Machine-learning estimates, not calculations

4H-silicon carbide, complex formed by vanadium incorporated on the silicon sublattice and the potassium interstitial
functional: ML-estimated HSE06
complex binding energy (energy cost of separating the pair) for E<sub>F</sub> at the CBM: 0.96 eV

monoclinic HfO2, Zr on the Hf sublattice directly beside a single Se atom replacing O
functional: estimated HSE06
complex binding energy for total charge -1: 0.3 eV

hexagonal La2O3, single Se atom replacing O paired with B at a site normally held by La at nearest-neighbour distance
functional: estimated HSE06
binding energy for B_La(0) + Se_O(+4) → B_La–Se_O(+4): 2.64 eV

wurtzite GaN (space group P63mc), F_N substitution paired with interstitial O
functional: ML-predicted HSE06
neutral complex dissociation energy: 4.46 eV

tetragonal GeO2, complex of tin substituting for germanium and the oxygen vacancy
functional: ML-estimated HSE06
energy lowering upon pairing, Sn_Ge(0) + v_O(+2) → Sn_Ge–v_O(+2): -0.05 eV

α-Al2O3, Zn_Al-Ni_i pair
functional: estimated HSE06
binding energy, neutral complex from neutral partners: 4.18 eV

zinc-blende GaP (space group F-43m), complex of Ga in place of one P atom and a Sn_Ga substitution
functional: ML-HSE06
binding energy (positive if they attract) (between neutral defects): 2.17 eV

diamond cubic Si (space group Fd-3m), substitutional Ga on the Si site with Ta substituting for Si as its nearest neighbour
functional: ML-HSE06
binding energy at E_F = mid-gap: 0.74 eV

baddeleyite (ZrO2), nearest-neighbor pair of a V_O vacancy and Cu at a Zr site
functional: ML-HSE06
stabilization energy of the pair in Cu_Zr(-1) + v_O(+2) → Cu_Zr–v_O(+1): 1.6 eV

rhombohedral LaAlO3, Li on Al's site next to S on O's site
functional: ML-HSE06
binding energy for E_F pinned at the conduction band's bottom: 0.35 eV

diamond, S_C substitutional defect directly beside Te on the C sublattice
functional: estimated HSE06
charge-conserving binding energy for S_C(0) + Te_C(0) → S_C–Te_C(0): 2.71 eV

bixbyite In2O3 (space group Ia-3), vacancy on the O sublattice adjacent to a single K interstitial
functional: ML-HSE06
complex binding energy, v_O(+2) + K_i(+1) → v_O–K_i(+3): -0.59 eV

litharge-type SnO, nearest-neighbour configuration of a vacancy on the Sn sublattice and As on the O sublattice
functional: estimated HSE06
binding energy (positive if they attract) (As_O(-1) + v_Sn(-2) + 2 h⁺ → As_O–v_Sn(-1)): 1.43 eV

bulk 2H-WS2, nearest-neighbor pair of Nb at a W site and Ga at a S site
functional: ML-estimated HSE06
energy lowering upon pairing, Ga_S(0) + Nb_W(-1) → Ga_S–Nb_W(-1): 0 eV

zinc-blende InP (space group F-43m), Ca on In's site next to Li on In's site
functional: surrogate HSE06
fixed-charge binding energy for Ca_In(-1) + Li_In(0) → Ca_In–Li_In(-1): 0.34 eV

wurtzite ZnO, single Ge atom replacing Zn and the Zn interstitial on neighbouring sites
functional: estimated HSE06
binding energy at E_F = the conduction band's bottom: 1.02 eV